Rough figures, taken from calculations and perturbed at random

approximate HSE06 run on monoclinic HfO2, nearest-neighbour configuration of the V_O defect and substitutional Sc on the Hf site (remark: the host may rearrange around Sc_Hf(+1)) finished: Fermi-level-dependent binding energy at the host's own trapped hole's level = 0.45 eV